Properties predicted by machine learning for materials that may not exist (not simulated directly)

Calculations on a Ni₃Zr gate on a-HfO₂, interfacial oxygen 2 nm⁻² with ML-r²SCAN (remark: a learned potential made the glass; this method failed a lab check) yield an effective gate work function φm,eff of 4.07 eV. With ML-r²SCAN, we obtain for a crystalline LuZrN₂ gate on a-HfO₂ (remark: a learned potential made the glass; this method failed a lab check) an effective gate work function φm,eff of 3.40 eV.